These calculated values have been blurred a little, so none is exact.

Method: approximate r2SCAN meta-GGA; property: E<sub>seg</sub> (relative to bulk GaAs); structure: interfacial Si occupying Al or Ga lattice sites in the Al<sub>0.25</sub>Ga<sub>0.75</sub>As/GaAs(001) heterostructure (0.78×10¹⁴/cm²); value: 0.0 eV.
Next is an interstitial bromine impurity at the film-substrate interface of Si<sub>0.5</sub>Ge<sub>0.5</sub> on Si(110) (1.19×10¹⁴/cm²) (remark: another sort of site lies lower; the alloy is an ordered stand-in), where approximate r2SCAN meta-GGA puts the ΔE<sub>seg</sub> (bulk Si → interface) at -0.2 eV.
Our approximate r2SCAN meta-GGA estimate of the E<sub>seg</sub> (relative to bulk Al<sub>0.25</sub>Ga<sub>0.75</sub>As) for Cl as an interstitial at the interface of Al0.25Ga0.75As on GaAs(001) (1.56×10¹⁴ per cm²) is -0.07 eV.
The approximate r2SCAN meta-GGA data give the E<sub>seg</sub> (relative to bulk AlAs) for interfacial Be occupying Al or Ga lattice sites in the AlAs/GaAs(001) heterostructure (1.56×10¹⁴/cm²) as -0.3 eV.
Checked the approximate r2SCAN meta-GGA E<sub>seg</sub> (relative to bulk Si<sub>0.5</sub>Ge<sub>0.5</sub>) for P in place of Ge or Si at the interface of Si0.5Ge0.5 on Si(110) (1.19×10¹⁴ per cm²) (remark: the alloy is an ordered stand-in) and got -0.01 eV.
What does approximate r2SCAN meta-GGA give for the E<sub>seg</sub> (relative to bulk In<sub>0.5</sub>Ga<sub>0.5</sub>P) of Ge_Al, Ge_Ga or Ge_In at the In<sub>0.5</sub>Al<sub>0.5</sub>P/In<sub>0.5</sub>Ga<sub>0.5</sub>P(001) interface (0.78×10¹⁴/cm²)? about 0.04 eV.
For interfacial B occupying Ga or In lattice sites in the In<sub>0.5</sub>Ga<sub>0.5</sub>As/InP(001) heterostructure (1.43×10¹⁴/cm²), the E<sub>seg</sub> (relative to bulk In<sub>0.5</sub>Ga<sub>0.5</sub>As) expected from approximate r2SCAN meta-GGA is about -0.17 eV.
The approximate r2SCAN meta-GGA functional places the E<sub>seg</sub> (relative to bulk In<sub>0.25</sub>Ga<sub>0.75</sub>As) for interfacial Cd occupying Ga or In lattice sites in the In<sub>0.25</sub>Ga<sub>0.75</sub>As/GaAs(001) heterostructure (1.56×10¹⁴/cm²) at 0.1 eV.
At the approximate HSE06 hybrid DFT level, the E<sub>seg</sub> (relative to bulk Si<sub>0.75</sub>Ge<sub>0.25</sub>) for an interstitial sodium impurity at the film-substrate interface of Si<sub>0.75</sub>Ge<sub>0.25</sub> on Si(110) (1.19×10¹⁴/cm²) (remark: the alloy is an ordered stand-in) is about 0.05 eV.
Checked the approximate r2SCAN meta-GGA E<sub>seg</sub> (relative to bulk GaN) for Sc in place of Ga or In at the interface of In0.25Ga0.75N on GaN(0001) (2.85×10¹⁴ per cm²) (remark: a nearly equal site gives another shift) and got about -0.1 eV.
Applied to interfacial Zn occupying Ga or In lattice sites in the In<sub>0.5</sub>Ga<sub>0.5</sub>As/InP(001) heterostructure (1.43×10¹⁴/cm²), approximate r2SCAN meta-GGA gives the E<sub>seg</sub> (relative to bulk InP) as about -0.19 eV.
The E<sub>seg</sub> (relative to bulk InP) that approximate r2SCAN meta-GGA assigns to interfacial Mg occupying Ga or In lattice sites in the In<sub>0.5</sub>Ga<sub>0.5</sub>As/InP(001) heterostructure (0.72×10¹⁴/cm²) is about -0.1 eV.
The approximate HSE06 hybrid DFT number for the E<sub>seg</sub> (relative to bulk In<sub>0.5</sub>Al<sub>0.5</sub>P) of Sb substituting for P at the In<sub>0.5</sub>Al<sub>0.5</sub>P/In<sub>0.5</sub>Ga<sub>0.5</sub>P(001) heterointerface (1.55×10¹⁴/cm²) is about -0.2 eV.
The E<sub>seg</sub> (relative to bulk Si<sub>0.5</sub>Ge<sub>0.5</sub>) for boron occupying Ge or Si lattice sites at the interface of Si<sub>0.5</sub>Ge<sub>0.5</sub> on (110)-oriented silicon (1.19×10¹⁴/cm²) (remark: the alloy is an ordered stand-in), according to approximate HSE06 hybrid DFT, is about 0.03 eV.
Approximate HSE06 hybrid DFT ΔE<sub>seg</sub> (bulk Si → interface) for the Cl interstitial at the interface between the Si layer and the underlying Si<sub>0.75</sub>Ge<sub>0.25</sub>(001) (1.66×10¹⁴/cm²) (remark: the alloy is an ordered stand-in): about -0.05 eV.
